Machine-learning estimates, not calculations

cubic AlAs(100) with a marcasite-type NiSb2(101) overlayer by surrogate r2SCAN+rVV10 (remark: this method failed a lab check: work of separation) -> ideal work of separation 1 J/m^2
rhombohedral RbTbSe2(0001) with a CsCl-type PrHg(110) overlayer by surrogate r2SCAN+rVV10 (remark: this method failed a lab check: work of separation) -> ideal work of separation 0.4 J/m^2